Estimates for ideal, clean interfaces

ML-estimated r²SCAN+rVV10 predicts that a cubic ScPd₃(100)/tetragonal AlInAs₂(100) [zincblende (110)] stack (remark: this method failed a lab check: work of separation) has a work of separation of 2.34 J/m².
ML-estimated r²SCAN+rVV10 predicts that a rhombohedral LiCoO₂(0001)/orthorhombic LaGaO₃(110) stack has a work of separation of 1.65 J/m².
ML-estimated r²SCAN+rVV10 predicts that a hexagonal YCo₅(10-10)/cubic Pt(100) stack has a work of separation of 4.38 J/m².
ML-estimated r²SCAN+rVV10 gives a rhombohedral Ti₅Al₂C₃(0001)/tetragonal Zr₂Ni(101) stack a work of separation of 3.59 J/m².
ML-estimated r²SCAN+rVV10 gives Pnma ZrGe(001) on I41md NbAs(101) a work of separation of 2.21 J/m².
ML-estimated r²SCAN+rVV10 predicts that Im-3m W(111) on Fm-3m HfN(100) has a work of separation of 3.24 J/m².
ML-estimated r²SCAN+rVV10 predicts that a cubic ErMg(111)/hexagonal VP(10-10) stack has a work of separation of 2.8 J/m².
ML-estimated r²SCAN+rVV10 predicts that a cubic HoRh(111)/hexagonal LiPd(0001) stack has a work of separation of 2.89 J/m².
ML-estimated r²SCAN+rVV10 gives a cubic LaMg₂(100)/orthorhombic Y₃Ge₅(001) stack a work of separation of 2.17 J/m².
ML-estimated r²SCAN+rVV10 predicts that an orthorhombic NiGe(101)/cubic TaC(100) stack has a work of separation of 2.58 J/m².
ML-estimated r²SCAN+rVV10 gives P4132 Nb3Al2C(110) on P42/nmc HfO2(100) (remark: this method failed a lab check: work of separation) a work of separation of 1.96 J/m².
ML-estimated r²SCAN+rVV10 predicts that a monoclinic TaSb₂(001)/tetragonal Nb₅Si₃(110) stack has a work of separation of 3.67 J/m².
ML-estimated r²SCAN+rVV10 gives Fm-3m Ir(110) on P-3m1 La2O3(01-11) (remark: this method failed a lab check: work of separation) a work of separation of 1.8 J/m².
ML-estimated r²SCAN+rVV10 predicts that a rhombohedral Bi(01-12)/orthorhombic Cs₂P₃(001) stack (remark: this method failed a lab check: work of separation) has a work of separation of 0.25 J/m².
ML-estimated r²SCAN+rVV10 gives a cubic TiIr₃(110)/hexagonal ZrB₂(10-11) stack a work of separation of 4.78 J/m².
ML-estimated r²SCAN+rVV10 gives a Ta(110) coating on Ti-terminated TiB₂(0001) (remark: this method has passed no lab check, and failed one on pairs that react) a work of separation of 5.16 J/m².
ML-estimated r²SCAN+rVV10 gives P6/mmm ThNi2(10-10) on Pm-3m ScPt3(110) a work of separation of 4.88 J/m².
ML-estimated r²SCAN+rVV10 gives Pbcn V2C(010) on P-3m1 NiTe2(0001) a work of separation of 2.29 J/m².
ML-estimated r²SCAN+rVV10 predicts that a cubic KMgF₃(110)/orthorhombic BaCeO₃(001) stack has a work of separation of 0.89 J/m².
ML-estimated r²SCAN+rVV10 predicts that a Nb(110) coating on LaPO₄(010) (remark: this method failed a lab check: a work of adhesion's change between two substrates) has a work of separation of 0.93 J/m².
ML-estimated r²SCAN+rVV10 gives a cubic ZnCr₂O₄(100)/tetragonal ZnIn₂Se₄(100) stack a work of separation of 0.94 J/m².
ML-estimated r²SCAN+rVV10 gives a tetragonal GeO₂(100)/orthorhombic BiF₃(100) stack a work of separation of 0.87 J/m².
ML-estimated r²SCAN+rVV10 gives a trigonal BaMg₂Bi₂(10-11)/cubic Ag₂O(100) stack a work of separation of 2.01 J/m².
ML-estimated r²SCAN+rVV10 predicts that a tetragonal LaSF(001)/orthorhombic Sr₂Nb₂O₇(010) stack has a work of separation of 0.46 J/m².